Machine-learning estimates for possibly hypothetical materials (not calculations)

With ML-r2SCAN with HSE06 band edges, we obtain for a V₂Ga₅/GaAs (100) stack (remark: this method failed a lab check) a Schottky barrier to the conduction band of 0.6 eV.

Calculations on InP3 on Ge(110) with ML-r2SCAN with HSE06 band edges (remark: this method failed a lab check) yield a Schottky barrier to the conduction band of 0.5 eV.

Calculations on a ZrC/6H-SiC (000-1) stack with ML-r2SCAN with HSE06 band edges (remark: this method failed a lab check) yield a Schottky barrier to the conduction band of 1.5 eV.

With ML-r2SCAN with HSE06 band edges, we obtain for Cr on AlGaN2(000-1) (remark: this method failed a lab check) a Schottky barrier to the conduction band of 1.5 eV.

Calculations on a WB₂/AlGaN₂ (0001) stack with ML-r2SCAN with HSE06 band edges (remark: this method failed a lab check) yield a Schottky barrier to the conduction band of 2.3 eV.

With ML-r2SCAN with HSE06 band edges, we obtain for an In/c-BN (001) stack (remark: this method failed a lab check) a Schottky barrier to the conduction band of 3.2 eV.

Calculations on a TaMoN/4H-SiC (0001) stack with ML-r2SCAN with HSE06 band edges (remark: this method failed a lab check) yield a Schottky barrier to the conduction band of 1.2 eV.

Calculations on a VRh₃/InGaP₂ (110) stack with ML-r2SCAN with HSE06 band edges (remark: this method failed a lab check) yield a Schottky barrier to the conduction band of 0.9 eV.

With ML-r2SCAN with HSE06 band edges, we obtain for an Y₂C/Si (100) stack (remark: this method failed a lab check) a Schottky barrier to the conduction band of 0.1 eV.

With ML-r2SCAN with HSE06 band edges, we obtain for ZrW2 on BeTe(001) (remark: this method failed a lab check) a Schottky barrier to the conduction band of 1.7 eV.

With ML-r2SCAN with HSE06 band edges, we obtain for a NiZn/3C-SiC (110) stack (remark: this method failed a lab check) a Schottky barrier to the conduction band of 0.7 eV.

Calculations on a Ni₂B/BP (110) stack with ML-r2SCAN with HSE06 band edges (remark: this method failed a lab check) yield a Schottky barrier to the conduction band of 1.3 eV.

With ML-r2SCAN with HSE06 band edges, we obtain for a ScRu/BP (001) stack (remark: this method failed a lab check) a Schottky barrier to the conduction band of 0.9 eV.

Calculations on a LaPt₅/H-terminated diamond (110) stack with ML-r2SCAN with HSE06 band edges (remark: this method failed a lab check) yield a Schottky barrier to the conduction band of 4.6 eV.

With ML-r2SCAN with HSE06 band edges, we obtain for a PdPb₂/AlN (0001) stack (remark: this method failed a lab check) a Schottky barrier to the conduction band of 2.3 eV.

Calculations on AuSn on AlGaN2(0001) with ML-r2SCAN with HSE06 band edges (remark: this method failed a lab check) yield a Schottky barrier to the conduction band of 1.7 eV.

Calculations on RhTe2 on O-terminated diamond(111) with ML-r2SCAN with HSE06 band edges (remark: this method failed a lab check) yield a Schottky barrier to the conduction band of 3.8 eV.

With ML-r2SCAN with HSE06 band edges, we obtain for NbSn2 on β-Ga2O3(001) (remark: this method failed a lab check) a Schottky barrier to the conduction band of 0.4 eV.

Calculations on an Y₃Si₅/3C-SiC (110) stack with ML-r2SCAN with HSE06 band edges (remark: this method failed a lab check) yield a Schottky barrier to the conduction band of 0.5 eV.

With ML-r2SCAN with HSE06 band edges, we obtain for a TiRu/InAlAs₂ (001) stack (remark: this method failed a lab check) a Schottky barrier to the conduction band of 0.6 eV.

With ML-r2SCAN with HSE06 band edges, we obtain for a PtIn₂/Si (100) stack (remark: this method failed a lab check) a Schottky barrier to the conduction band of 0.7 eV.

With ML-r2SCAN with HSE06 band edges, we obtain for YZn on GaN(0001) (remark: this method failed a lab check) a Schottky barrier to the conduction band of 0.8 eV.

With ML-r2SCAN with HSE06 band edges, we obtain for a Sc₃Si₅/AlN (10-10) stack (remark: this method failed a lab check) a Schottky barrier to the conduction band of 2.3 eV.

Calculations on a LaPd₃/β-Ga₂O₃ (001) stack with ML-r2SCAN with HSE06 band edges (remark: this method failed a lab check) yield a Schottky barrier to the conduction band of 0.1 eV.